MgZrAl2 (P4/mmm) was studied in ML-r²SCAN, from the Fermi surface, where its average unscreened plasma frequency equals 5.0 eV.
Within ML-r²SCAN+D4, the (1-12) As2S11 surface (P1) is found to have a valence band maximum below the vacuum level of 6.0 eV.
Within an ML model of the study of a defect (r²SCAN, against HSE06's band edges), a W dopant on a Cu site in CuGaHfS4 (P4_122) (remark: further charges may be stable) is found to have a formation energy of the defect with the Fermi level at mid-gap, under growth conditions that favour it of 1.2 eV.
Within ML-r²SCAN+rVV10, a bilayer of BiSBr (remark: this method failed a lab check) is found to have an interfacial work of separation of 0.24 J/m².
the Pt(P) alloy at 750 K was studied in ML-r²SCAN, where its ΔG_seg at grain boundaries equals -1.4 eV.
Within an ML model of a dielectric-dependent hybrid+SOC, β-Al1.25In0.25Ga0.5O3/β-Al0.75Ga1.25O3 on β-In0.25Ga1.75O3(001) (remark: this method failed a lab check) is found to have a conduction band offset Ec(β-Al0.75Ga1.25O3) − Ec(β-Al1.25In0.25Ga0.5O3) of -0.1 eV.
P21/c As2Se3(010) on I-42m Cu2CdGeSe4(001) was studied in ML-r²SCAN+rVV10 (remark: this method failed a lab check), where its separation work equals 0.4 J/m².
ZrMn2NiF11 (P4_122) was studied in ML-r²SCAN+U, where its G equals 29 GPa.
Within ML-HSE06, CsMg2SmO5 (Immm) (remark: 4f levels left out) is found to have a predicted E_gap of 4.3 eV.
KSrNb2O6Br (Immm) was studied in ML-r²SCAN, where its high-frequency dielectric constant ε∞ equals 4.0.
Within ML-r²SCAN+rVV10, monolayer α-In2Se3 (octahedral In down) on Au(111) is found to have an energy per unit area to separate the interface into unrelaxed slabs of 0.7 J/m².
the (001) LiBa2N surface (P4_2/nmc) was studied in ML-r²SCAN, where its surface energy per unit area equals 0.2 J/m².
Within an ML model of a dielectric-dependent hybrid+SOC, K0.5Ag0.5TaO3/LaAl0.5In0.5O3 on BiScO3(001) (remark: this method failed a lab check) is found to have a conduction band offset Ec(LaAl0.5In0.5O3) − Ec(K0.5Ag0.5TaO3) of 2.3 eV.
Within ML-r²SCAN, amorphous SiTaBOx (Si:Ta:B = 58:34:8) (remark: a learned potential made the glass) is found to have a static dielectric constant of 7.0.
Within ML-r²SCAN+U, a neutral Ni monovacancy in Nb2TlNiO6 (P1) (Ni-rich) is found to have an E_form of 0.9 eV.
a ZnTe/AlGaSb (Al fraction 0.125) heterostructure, pseudomorphic on GaAs(110) was studied in ML-HSE06+SOC (remark: this method failed a lab check), where its valence band offset Ev(ZnTe) − Ev(Al0.125Ga0.875Sb) equals -0.8 eV.
the (110) CuYSnSeS2 surface (Cmcm) (from the bulk band edges) was studied in ML-r²SCAN, where its valence band maximum below the vacuum level equals 5.0 eV.
Within ML-r²SCAN, the (In_Sn + Sn_In) defect complex in MgIn2SnP4 (I-42m) (charge: 0) is found to have a formation energy of a close antisite pair of 0.3 eV.
Within ML-r²SCAN+rVV10, amorphous zinc strontium niobium oxide (Sr/(Zn+Sr+Nb) = 0.09, Nb/(Zn+Sr+Nb) = 0.07) (remark: a learned potential made the glass) is found to have a formation energy of -1.8 eV/atom.
Within ML-r²SCAN+rVV10 with HSE06 band edges, interstitial H in RbSbH2Br8 (P-1) (remark: further charges may be stable) is found to have a charge-state transition level (0/-) referenced to the VBM of 1.8 eV.
amorphous Ge34Te25Se41 was studied in ML-r²SCAN with HSE06's shift (remark: a learned potential made the glass; this method failed a lab check), where its predicted band gap energy by the Tauc method equals 0.9 eV.
cubic TaC (100) on a tetragonal AlInP2 (112) [zincblende (110)] substrate was studied in ML-r²SCAN+rVV10 with HSE06 band edges (remark: this method failed a lab check), where its Schottky barrier Φn equals 1.1 eV.
Within ML-r²SCAN, the (001) RaPt2S4 surface (P2_1/m) is found to have a valence band maximum below the vacuum level of 2.9 eV.
Within ML-r²SCAN, the (Be_Ge + Ge_Be) defect complex in Be3GeO2(PO4)2 (P2_1/m) (charge: 0) is found to have a formation energy of a close antisite pair of 1.6 eV.
the (110) Nb3Pd surface (Pm-3n) was studied in ML-r²SCAN, where its E_vac − EF equals 4.0 eV.
Within ML-r²SCAN, the (01-13) TbAl2In2 surface (P-3m1) is found to have an E_vac − EF of 4.1 eV.
Within ML-HSE06, the (001) C7H5N4Tl surface (C2/c) (from the bulk band edges) is found to have a valence band maximum below the vacuum level of 6.3 eV.
Within ML-r²SCAN+D3, amorphous Ga–As–S (18 at.% Ga, 51 at.% As and 31 at.% S) (remark: a learned potential made the glass) is found to have a formation energy of -0.2 eV/atom.
Ga5Sb3Te3 (C2/c) was studied in ML-r²SCAN+rVV10, where its electron band mass equals 0.14 mₑ.
Within ML-r²SCAN+rVV10, Be2As2O7 (Cmc21) is found to have a ΔEf of -1.9 eV/atom.
Within ML-r²SCAN, K4Li2TiGe4O13 (P4nc) (300 K) is found to have a lattice thermal conductivity κ_pure of isotopically pure material of 1.1 W/m-K.
Within ML-HSE06, ordered Sr2Hf0.5Ti0.5O4 (Pnnm) is found to have a predicted E_gap of 4.3 eV.